# Estimates from a network trained on simulations for materials that may not exist

formula & space group & system & theory & remark & result \\
\hline
NaCuTiS3 & Pnma & interstitial F, in the growth that favours it most & ML-r²SCAN with HSE06 band edges & further charges may be stable & ΔH_f (E_F = E_VBM + E_g/2) 1.3 eV \\
LaBe3ZnInSe7 & P31c & La vacancy, in the growth that favours it most & ML-r²SCAN+rVV10 with HSE06 band edges & further charges may be stable & ΔH_f (E_F = E_VBM + E_g/2) 1.4 eV \\
Ag2HgSiS4 & Pc & lanthanum replacing mercury, growth conditions giving the lowest defect formation energy & ML-r²SCAN with HSE06 band edges & further charges may be stable & ΔH_f (E_F = E_VBM + E_g/2) 0.9 eV \\
ZnP2 & P21/c & aluminum replacing phosphorus & an ML model of the study of a defect (r²SCAN, against HSE06's band edges) & further charges may be stable & ΔE_f of the defect at midgap under optimal growth conditions for its formation 2.2 eV \\
SnGe7Te8 & R3m & hydrogen interstitial defect, growth conditions giving the lowest defect formation energy & ML-r²SCAN+rVV10 with HSE06 band edges & further charges may be stable & ΔH_f (E_F = E_VBM + E_g/2) 1.6 eV \\
Sr6ScAl(BO3)6 & R-3 & silicon replacing boron, growth conditions giving the lowest defect formation energy & ML-r²SCAN with HSE06 band edges & further charges may be stable & ΔH_f (E_F = E_VBM + E_g/2) 0.6 eV \\
LiAgIn2S4 & I-4 & hydrogen interstitial defect & an ML model of the study of a defect (r²SCAN+rVV10, against HSE06's band edges) & further charges may be stable & ΔE_f of the defect at midgap under optimal growth conditions for its formation 1.2 eV \\
InBO3 & R-3c & tin replacing indium, growth conditions giving the lowest defect formation energy & ML-r²SCAN with HSE06 band edges & further charges may be stable & ΔH_f (E_F = E_VBM + E_g/2) -0.7 eV \\
PdS2 & Pbca & interstitial H & an ML model of the study of a defect (r²SCAN+rVV10, against HSE06's band edges) & further charges may be stable & ΔE_f of the defect at midgap under optimal growth conditions for its formation 1.5 eV \\
C3H7NO4 & Pna21 & native nitrogen interstitial, growth conditions giving the lowest defect formation energy & ML-r²SCAN with HSE06 band edges & further charges may be stable & ΔH_f (E_F = E_VBM + E_g/2) 3.4 eV \\
Pb2Se5 & P1 & hydrogen interstitial defect & an ML model of the study of a defect (r²SCAN+rVV10, against HSE06's band edges) & further charges may be stable & ΔE_f of the defect at midgap under optimal growth conditions for its formation 0.7 eV \\
AgHg2GaTe4 & I-42m & interstitial Na & an ML model of the study of a defect (r²SCAN+rVV10, against HSE06's band edges, with one trapped carrier's self-interaction removed) & further charges may be stable & ΔE_f of the defect at midgap under optimal growth conditions for its formation 0.6 eV \\
HoPdBi & F-43m & interstitial H, in the growth that favours it most & ML-r²SCAN with HSE06 band edges & further charges may be stable & ΔH_f (E_F = E_VBM + E_g/2) 1.5 eV \\
K6FeSi8 & P-1 & native silicon interstitial, growth conditions giving the lowest defect formation energy & ML-r²SCAN with HSE06 band edges & further charges may be stable & ΔH_f (E_F = E_VBM + E_g/2) 1.5 eV \\
C20H16N2 & P21 & hydrogen monovacancy & an ML model of the study of a defect (r²SCAN, against HSE06's band edges) & further charges may be stable & ΔE_f of the defect at midgap under optimal growth conditions for its formation 1.7 eV \\
CdZnSi2P4 & I-4 & oxygen replacing phosphorus & an ML model of the study of a defect (r²SCAN, against HSE06's band edges) & further charges may be stable & ΔE_f of the defect at midgap under optimal growth conditions for its formation 2.1 eV \\
Y2OS2 & P21/c & palladium replacing oxygen, growth conditions giving the lowest defect formation energy & ML-r²SCAN with HSE06 band edges & further charges may be stable & ΔH_f (E_F = E_VBM + E_g/2) 2.6 eV \\
BiIr3S6 & P-31c & S vacancy, in the growth that favours it most & ML-r²SCAN with HSE06 band edges & further charges may be stable & ΔH_f (E_F = E_VBM + E_g/2) 1.7 eV \\
Zn6VO4(PO4)3 & P1 & In on V's site & an ML model of the study of a defect (r²SCAN, against HSE06's band edges, with one trapped carrier's self-interaction removed) & further charges may be stable & ΔE_f of the defect at midgap under optimal growth conditions for its formation 3.8 eV \\
CdGa4S7 & C2 & arsenic replacing sulfur & an ML model of the study of a defect (r²SCAN, against HSE06's band edges) & further charges may be stable & ΔE_f of the defect at midgap under optimal growth conditions for its formation 1.0 eV \\
Cs6BSb3 & P21/m & antisite antimony on the boron sublattice, growth conditions giving the lowest defect formation energy & ML-r²SCAN with HSE06 band edges & further charges may be stable & ΔH_f (E_F = E_VBM + E_g/2) 1.0 eV \\
zinc-blende MgS & - & copper replacing magnesium, growth conditions giving the lowest defect formation energy & ML-r²SCAN with HSE06 band edges & further charges may be stable & ΔH_f (E_F = E_VBM + E_g/2) 0.6 eV \\
BaYCuS3 & Cmcm & aluminum interstitial defect & an ML model of the study of a defect (r²SCAN, against HSE06's band edges) & further charges may be stable & ΔE_f of the defect at midgap under optimal growth conditions for its formation 2.7 eV \\
Ac6WO12 & R-3 & native tungsten interstitial, growth conditions giving the lowest defect formation energy & ML-r²SCAN with HSE06 band edges & further charges may be stable & ΔH_f (E_F = E_VBM + E_g/2) 0.4 eV \\
As2Se2S & C2/m & nitrogen replacing selenium, growth conditions giving the lowest defect formation energy & ML-r²SCAN+rVV10 with HSE06 band edges & further charges may be stable & ΔH_f (E_F = E_VBM + E_g/2) 2.2 eV \\
Sr2CaP2 & Ibam & arsenic replacing phosphorus, growth conditions giving the lowest defect formation energy & ML-r²SCAN+rVV10 with HSE06 band edges & further charges may be stable & ΔH_f (E_F = E_VBM + E_g/2) 0.2 eV \\
SrZnSe2 & P-4m2 & antisite strontium on the zinc sublattice, growth conditions giving the lowest defect formation energy & ML-r²SCAN+rVV10 with HSE06 band edges & further charges may be stable & ΔH_f (E_F = E_VBM + E_g/2) 0.9 eV \\
LaVO4 & I41/amd & zirconium replacing lanthanum & an ML model of the study of a defect (r²SCAN, against HSE06's band edges, with one trapped carrier's self-interaction removed) & further charges may be stable & ΔE_f of the defect at midgap under optimal growth conditions for its formation -0.1 eV \\
double perovskite NaBa2IO6 & - & oxygen monovacancy, growth conditions giving the lowest defect formation energy & ML-r²SCAN with HSE06 band edges & further charges may be stable & ΔH_f (E_F = E_VBM + E_g/2) 1.3 eV \\
BiLuS3 & P21/m & antisite sulfur on the bismuth sublattice, growth conditions giving the lowest defect formation energy & ML-r²SCAN+rVV10 with HSE06 band edges & further charges may be stable & ΔH_f (E_F = E_VBM + E_g/2) 1.2 eV \\
CdInSbTe & R3m & terbium replacing cadmium, growth conditions giving the lowest defect formation energy & ML-r²SCAN+rVV10 with HSE06 band edges & further charges may be stable & ΔH_f (E_F = E_VBM + E_g/2) 1.3 eV \\
SrPTe3 & P21/c & hydrogen interstitial defect, growth conditions giving the lowest defect formation energy & ML-r²SCAN+rVV10 with HSE06 band edges & further charges may be stable & ΔH_f (E_F = E_VBM + E_g/2) 1.7 eV \\